Estimates, from a fitted model

# ML-estimated low-frequency dielectric constant; ML-estimated formation enthalpy [eV/at.]
Ba3MgO9P2 is 12, -3.25
Ba3EuPt0.06Sn1.94O6 is 19, -2.57
As3NdO9 [No. 20] is 10, -2.00
CaLa2O7W is 24, -3.27
Ga1.25Sc0.75O3 is 14, -2.90
AsNiO6Rb3Ti is 10, -2.08
AsC4CaF5N2S4 is 6.0, -1.01
HfZrS4 is 29, -1.77